Crystal, Space group, Theory, Index of refraction (n)
MgSb₂S₄, No. 12, ML-HSE, 2.60
MgCdSe2, Cm, ML-HSE, 2.24
Ra₃SrCa₂W₂O₁₂, No. 1, ML-r²SCAN, 2.04
MgBi₄S₇, No. 8, ML-HSE, 3.19
K2SmF5, Pnma, "ML-r2SCAN0, of the electrons alone, at long wavelengths", 1.435
CaMnO₃, No. 146, ML-r²SCAN, 2.47
RbCeVP₂S₈, No. 166, ML-r2SCAN+rVV10 and HSE06, 2.21
Nd2Cu2O5, Pbam, ML-r2SCAN and HSE06, 2.29
AgSnO(AsO₄), No. 15, ML-HSE, 1.90
BaZrMoO₆, No. 149, ML-HSE, 1.96
Ag3TaO4, P4122, "ML-HSE06, of the electrons alone, at long wavelengths", 2.19
ScFeO3, Pnma, ML-HSE, 2.30
Lu₁₂TiO₂₀, No. 197, ML-HSE, 1.94
K₅VNi₂WO₁₀, No. 146, "ML-HSE06, on the structure from r2SCAN+U, of the electrons alone, at long wavelengths", 1.88
GdNi₂O₄, No. 15, ML-HSE, 2.30
Cs₂NpSnTe₄, No. 10, ML-r2SCAN and r2SCAN+rVV10, 2.92
Ca₂MgBe₆Al₃P₉, No. 173, ML-HSE, 2.86
Rb₂Ga₂O(PO₄)₂, No. 2, ML-r2SCAN+U and HSE06, 1.539
Ga₄As₃P, No. 215, ML-r²SCAN, 3.30
Sr₅Hf₂Zr₃F₃₀, No. 146, "ML-PBE0, of the electrons alone, at long wavelengths", 1.492
HfZrO₄, No. 88, ML-HSE, 2.15
ZrCu₂SiTe₄S, No. 40, ML-r2SCAN and r2SCAN+rVV10, 3.30
KGd₂NbO₆, No. 12, ML-r²SCAN, 1.97
ScK₃S₃, No. 148, ML-HSE, 1.86
PbAgAsO₄, No. 2, ML-HSE, 1.97
LiPr2RuO6, P21/c, ML-HSE, 2.22
Rb₂KTlCl₆, No. 225, ML-r2SCAN and r2SCAN+rVV10, 1.629
Ca₂V₂O₇, No. 12, "ML-r2SCANh, of the electrons alone, at long wavelengths", 1.84
Ca₂SeS, No. 166, ML-r²SCAN, 2.20
NaYS₂, No. 166, "ML-r2SCAN, of the electrons alone, at long wavelengths", 2.17
LaNb₄In₃Cl₆F₂₂, No. 225, ML-HSE, 1.609
Ba₆Hf₅VO₁₇N, No. 47, "ML-r2SCAN, of the electrons alone, at long wavelengths", 2.25